Rough figures, taken from calculations and perturbed at random

compound & symmetry & system & functional & remark & result \\
\hline
β-Ga2O3 & C2/m & complex of one Zn atom in place of a host Ga atom and the Si_Ga substitutional defect at nearest-neighbour separation & approximate HSE06 & - & binding energy of the complex formed via Si_Ga(+1) + Zn_Ga(0) → Si_Ga–Zn_Ga(+1) 0.51 eV \\
zincite (ZnO) & - & Ag on the Zn site paired with a S atom occupying an O site & approximate HSE06 & - & association energy for Ag_Zn(-1) + S_O(0) → Ag_Zn–S_O(-1) 0.28 eV \\
HfZrO4 & Pc & Mg_Hf substitution paired with W substituting for Hf, an ordered alloy & approximate HSE06 & - & E_C − ε(0/-1) 2.44 eV \\
α-Al2O3 & - & Si on Al's site next to a vacancy of Al & approximate HSE06 & Si_Al–v_Al(+2) can rearrange into a lower defect; the host may rearrange around Si_Al–v_Al(+2); Si_Al–v_Al can rearrange into a lower defect & transition level above valence band (+2/+1) 0.26 eV \\